Every entry in this file is a machine-learned estimate of what the listed functional would return, not a calculated or measured result. Some random noise has been added.

The binding energy (neutral pair from neutral constituents, > 0 is attractive) that ML-hybrid DFT (HSE06) assigns to the complex formed by an O-site vacancy and an As-on-Cu substitution (V_O–As_Cu) in cuprite (Cu2O) is about 1.6 eV.
For the TaMoN (relaxed from COD 1525430)/Si(001) interface with one Te atom in place of a host Si atom (remark: an idealized interface), the bulk-to-interface segregation energy at the ML-DFT (r2SCAN) level of theory is about -2.2 eV.
System: an extra W atom between lattice sites where Ir (fcc) meets Si(001) (remark: an idealized interface); functional: ML-DFT (r2SCAN); segregation energy: -2.2 eV.
In ML-hybrid DFT (HSE06), the binding energy of the complex (energy cost of separating the pair) for neutral pair from neutral constituents associated with the Na-Cl pair (NaGa–ClO) in beta-gallium oxide is 4.8 eV.
For the Ir(111)/B-type pentoxide-structured Ta2O5(111) interface after the addition of 2.0 atoms/nm² of Si (remark: not checked against measurements), the interfacial work of separation expected from ML-DFT (r2SCAN) is 0.8 J/m².
This section concerns the magnesium-lithium pair (MgGe–LiGe) in zinc blende Si0.5Ge0.5 (long-range-ordered alloy), whose binding energy (positive if they attract) (between neutral defects) in ML-hybrid DFT (HSE06) is 2.1 eV.
Entry for Cd at a site normally held by W and an adsorbed Au atom on neighbouring sites in ML WSe2 (remark: all defects neutral): ML-hybrid DFT (HSE06) pair binding energy = 1.4 eV.
Density functional theory with ML-DFT (r2SCAN) puts the segregation energy (final minus initial energy as the dopant leaves the semiconductor interior for the best interface site) for the N_Si substitutional defect at an interface site in the NiAl/Si(110) stack (remark: an idealized interface) at about -2.3 eV.
In this work, the binding energy (positive if they attract) (between neutral defects) for C on Si's site next to interstitial Ta in diamond cubic Si (Fd-3m) at the ML-hybrid DFT (HSE06) level is -0.1 eV.
At the ML-hybrid DFT (HSE06) level, the pair stabilization energy (energy saved by combining two neutral defects into a neutral complex) for a vacant W site directly beside Y occupying one W site in ML WS2 is 0.4 eV.
For the best-site segregation energy of a single Fe interstitial placed at the PdCu3 (relaxed from COD 5910109)-on-Si(111) interface (remark: an idealized interface), ML-DFT (r2SCAN) yields about -2.0 eV.
At the ML-hybrid DFT (HSE06) level, the association energy for neutral pair from neutral constituents (positive = bound) for Cl in an interstitial position adjacent to F in an interstitial position in hexagonal lanthanum oxide (No. 164) is 1.30 eV.
For reference, the ML-hybrid DFT (HSE06) pair binding energy for an added N atom on top of the layer next to an extra Al atom on the monolayer in ML MoSe2 (remark: all defects neutral) is about 1.6 eV.
With the ML-hybrid DFT (HSE06) functional, the pair binding energy for neutral defects (> 0 is attractive) for the N_Ge–W_i pair in zinc blende Si0.5Ge0.5 (ordered mixed crystal) works out to 2.4 eV.
For the In(101)/aluminium diboride-structured MgB2(10-11) interface with S at 1.14 monolayer coverage (remark: not checked against measurements), the relaxed interfacial work of separation at the ML-DFT (r2SCAN) level of theory is 1.7 J/m².
The entry for W at an interstitial site placed at the Ti3Ga-on-Si(111) interface (remark: an idealized interface) records the ML-DFT (r2SCAN) energy of segregation (dopant at the optimal interface site minus dopant in the semiconductor) as -2.1 eV.
